Surrogate-model predictions (not calculations).

Crystal, Symmetry, Method, Net moment [μB/atom]
CoSc3As2, P-4m2, ML-r2SCAN, 0.001